Estimated by a model fitted to DFT

Within ML-r²SCAN+rVV10, the Nb₅Si₃ (101)/RbTmO₂ (0001) interface (remark: this method failed a lab check: work of separation) is found to have an interface separation energy of 0.47 J m⁻².

Within ML-r²SCAN+rVV10, Fm-3m DyH2(111) on C2/m TaTe2(20-1) is found to have an interface separation energy of 1.36 J m⁻².

the TiN (100)/Xe (110) interface was studied in ML-r²SCAN+rVV10 (remark: this method failed a lab check: work of separation), where its interface separation energy equals 0.22 J m⁻².

the TaTe₄ (110)/MgV₂O₆ (001) interface was studied in ML-r²SCAN+rVV10 (remark: this method failed a lab check: work of separation), where its interface separation energy equals 0.26 J m⁻².